Estimates only: a machine-learned model predicted what each named method would give, and no value below is a calculation or measurement. Some random noise has been added.

ML-predicted HSE06 puts the interstitial binding energy (relative to the existing neutral cluster and a distant neutral interstitial, positive if bound) for one Co atom in an interstitial position bound to a cluster of one As substituted next to a vacancy in Si at 3.9 eV.
The ML-predicted HSE06 result for the defect-pair binding energy (all species neutral, positive for attraction) of the Zr interstitial as a nearest neighbour of a single Cd atom replacing Si in Si is 2.2 eV.
The ML-predicted HSE06 data give the neutral binding energy (referenced to the two isolated neutral defects, positive if pairing is favoured) for Mn substituting for Si and the Sc_Ge substitutional defect in adjacent positions in the SiGe, ordered as zinc blende (the real alloy is random) lattice as 1.5 eV.
ML-predicted HSE06 puts the complex binding energy (sum of the two neutral formation energies minus that of the neutral pair) for Cl occupying one Si site directly beside Zr substituting for Si in silicon at 2.20 eV.
According to ML-predicted HSE06, the binding energy (drop in energy from two distant neutral defects to one neutral pair) for Si (Fd-3m) with a single H interstitial sitting right next to Br on a host lattice site equals 1.9 eV.
This section concerns the vacancy-dopant cluster BBiV in Si, whose overall cluster binding energy (all species neutral, positive when more stable than the fully separated parts) in ML-predicted HSE06 is about 3.0 eV.
Estimated defect-defect binding energy for a complex of substitutional O on the Si site and the Hf_Ge substitutional defect at nearest-neighbour separation in SiGe (remark: all defects neutral) (ML-predicted HSE06): 3.4 eV.
The table lists the ML-predicted HSE06 incremental interstitial binding energy for a complex of one vacancy and three In on adjoining lattice sites in Si with Cr at an interstitial site attached (remark: all defects neutral) as 1.39 eV.
ML-predicted HSE06 puts the neutral-pair binding energy for substitutional Li on the Si site and interstitial H side by side in SiGe, ordered as zinc blende (the real alloy is random) at about 1.8 eV.
Here the binding energy for SiGe containing H at an interstitial site and the Sc-on-Si substitution as nearest neighbours (remark: all defects neutral) is given by ML-predicted HSE06 as about 1.87 eV.
If you need the defect-defect binding energy for a pair of adjacent defects in SiGe, ordered as zinc blende (the real alloy is random) comprising one H atom in place of a host Ge atom and Re occupying one Si site (remark: all defects neutral), ML-predicted HSE06 gives 2.7 eV.
Result for a pair of adjacent defects in SiGe, ordered as zinc blende (the real alloy is random) comprising H at a site normally held by Ge and Na on the Si sublattice, ML-predicted HSE06 level, neutral-pair binding energy: 2.7 eV.
